Surrogate-model predictions

| Formula | Space group | System | Functional | Remark | Result |
|---|---|---|---|---|---|
| diamond cubic Si | - | interstitial Cl next to an extra, interstitial Ni atom | estimated HSE06 | - | neutral-state association energy 0.32 eV |
| orthorhombic Si2N2O | - | C_N-Y_Si pair | ML-predicted HSE06 | - | pair binding energy for a Fermi level at the conduction band's bottom -1.28 eV |
| hexagonal GeO2 | - | C atom occupying an O site next to a vacant O site | ML-predicted HSE06 | - | binding energy (positive if they attract) (Fermi level at mid-gap) 1.05 eV |
| wurtzite GaN | - | C in place of one N atom next to a Fe atom at an interstitial site | estimated HSE06 | - | defect-pair binding energy for C_N(0) + Fe_i(+2) → C_N–Fe_i(+2) 1.81 eV |
| zinc-blende GaP | - | 1NN complex of an extra Be atom between lattice sites with Be at a site normally held by Ga | surrogate HSE06 | - | binding energy for Be_Ga(-1) + Be_i(0) → Be_Ga–Be_i(-1) 0.42 eV |
| wurtzite AlN | - | As on the N sublattice adjacent to a single Zn atom replacing Al | ML-HSE06 | shallow levels aren't counted | ε(+1/0) measured down from the conduction band edge 4.19 eV |
| HfZrO4 | Pc | one Ba atom in place of a host Zr atom directly beside W occupying one Hf site, an ordered alloy | surrogate HSE06 | shallow levels aren't counted | -1/-2 ionization level above the VBM 3.89 eV |
| monoclinic HfO2 | - | nearest-neighbour pair of the F-on-O substitution and one Nb atom in place of a host Hf atom | ML-predicted HSE06 | - | equilibrium binding energy at the host's own trapped hole's level -0.31 eV |
| β-Si3N4 | - | Mg on Si's site next to interstitial Li | ML-HSE06 | - | energy gain upon Mg_Si(-2) + Li_i(+1) → Mg_Si–Li_i(-1) 1.65 eV |
| wurtzite ZnO | - | substitutional Ga on the Zn sublattice next to a Ni atom at an interstitial site | ML-HSE06 | - | fixed-charge binding energy (q = +1) -0.01 eV |
| anatase TiO2 | - | C interstitial in the first coordination shell of a single N atom replacing O | ML-predicted HSE06 | - | binding energy of the neutral pair 2.8 eV |
| SiC | - | Cu(i) in charge state 0, 4H | ML-estimated r2SCAN | - | diffusion barrier 1.21 eV |
| bixbyite Y2O3 | - | nearest-neighbour configuration of interstitial Co and Ge occupying one Y site | ML-estimated HSE06 | shallow levels aren't counted | transition level above valence band (+4/+3) 0.72 eV |
| rhombohedral LaAlO3 | - | B_Al-N_O complex | ML-HSE06 | shallow levels aren't counted | E_C − ε(+5/+4) 5.12 eV |
| hexagonal La2O3 | P-3m1 | complex of carbon substituting for lanthanum and a F_O substitution | ML-predicted HSE06 | - | binding energy with pair and constituents neutral 2.34 eV |
| monoclinic ZrO2 | - | La_Zr-N_i complex | ML-estimated HSE06 | shallow levels aren't counted | thermodynamic +4/+3 level above the valence band 0.25 eV |
| bulk 2H-MoS2 | - | interstitial F beside Re in place of one Mo atom | ML-estimated HSE06 | shallow levels aren't counted | 0/-1 thermodynamic level below the CBM 0.07 eV |
| 2H-WSe2 | P63/mmc | first-neighbour pair formed by Ti on the W sublattice and an extra K atom between lattice sites | ML-predicted HSE06 | - | binding energy (positive if they attract) (Ti_W(-1) + K_i(+1) → Ti_W–K_i(0)) 0.5 eV |
| HfSiO4 | I41/amd | Fe on Hf's site next to a vacancy of Si | surrogate HSE06 | - | energy lowering upon pairing, Fe_Hf(0) + v_Si(0) → Fe_Hf–v_Si(0) 0.71 eV |
| θ-Al2O3 | - | Br at an O site paired with Mo replacing an Al atom | estimated HSE06 | shallow levels aren't counted | distance of the +1/0 level below the conduction band 1.75 eV |
| bixbyite In2O3 | - | single N atom replacing O directly beside the S-on-O substitution | estimated HSE06 | - | reaction energy gain for N_O(+1) + S_O(0) → N_O–S_O(+1) 1.64 eV |
| SnO | P4/nmm | C atom at an interstitial site, q = +2, tetragonal | estimated HSE06 | - | migration barrier 1.16 eV |
| Cu2O | - | Fe(i) in charge state +3, cuprite | ML-predicted r2SCAN | - | migration barrier 0.67 eV |
| β-Ga2O3 | - | interstitial W carrying total charge +1 | estimated r2SCAN | - | activation energy for migration 0.98 eV |
| crystalline InGaZnO4, with Ga and Zn ordered in rows | - | phosphorus on the gallium site paired with interstitial oxygen | estimated HSE06 | - | binding energy with pair and constituents neutral 2.32 eV |
| α-quartz SiO2 | P3221 | Ag on Si's site next to C on O's site | surrogate HSE06 | - | binding energy of the -1 complex 4.91 eV |
| ZB GaAs | - | C_Ga-Be_i complex | ML-predicted HSE06 | - | binding energy (positive if they attract) (C_Ga(0) + Be_i(0) → C_Ga–Be_i(0)) 1.82 eV |
| Ge | - | Ba_Ge–V_Ge complex, q = +2, diamond-cubic | ML-r2SCAN | - | energy barrier for diffusion (excluding formation) 2.38 eV |
| C | Fd-3m | B on C's site next to a vacancy of C | surrogate HSE06 | - | energy lowering upon pairing, B_C(-1) + v_C(+2) → B_C–v_C(+1) 3.79 eV |
| tetragonal rutile SnO2 | - | Ge on Sn's site next to S on O's site | surrogate HSE06 | - | binding energy (Fermi level at the valence band's top) 0.69 eV |
| α-BeO | - | F atom occupying an O site next to a Mg_Be substitution | ML-predicted HSE06 | - | binding energy of the complex formed via F_O(-1) + Mg_Be(0) → F_O–Mg_Be(-1) 1.58 eV |
| zinc-blende InP | - | As in place of one In atom next to Ge substituting for In | surrogate HSE06 | shallow levels aren't counted | transition level for +3/+2 relative to the VBM 0.32 eV |